Estimates, from a fitted model

Columns: ML-estimated unit-cell parameter a [Å]; ML-estimated highest optical phonon frequency [cm^-1]; ML-estimated Debye temperature Θ_D [kelvins]
RbCsSe (P4/nmm) 5.602, 110, 125
Ta₃Fe₀.₉Se₀.₂S₅.₈ (P6₃22) 6.090, 410, 303
Li₂Mn₃.₂Ni₀.₈O₈ (Fd3̄m) 8.69, 640, 511
NiLa₂BaSe₅ (I4/mcm) 8.31, 250, 218
Ca₀.₉₂Sr₀.₀₈CuO₂ (P4/mmm) 3.851, 590, 472
Pd₂Lu (I4/mmm) 6.90, 230, 242
V₅Rb₃S₁₄ (P31m) 9.86, 510, 217
ScC2 (Fd-3m) 4.203, 1600, 550
Os2Se3Sn3 (R-3) 8.98, 260, 241
Nb2As0.7Se0.3C (P63/mmc) 3.354, 600, 469
Zr₀.₇₇V₀.₂₃S₂ (P3̄m1) 3.922, 370, 278
VAlO₄ (P3₂21) 5.590, 1000, 444
Cu₃MgH₆O₆F₂ (P3̄m1) 5.962, 3000, 466
Mn₁₀HoLa (P6/mmm) 8.03, 300, 329
Ni₂₃Ce₃Ge₁₁ (Fm3̄m) 8.16, 310, 345
PtSe24I3 (R3m) 12.23, 300, 148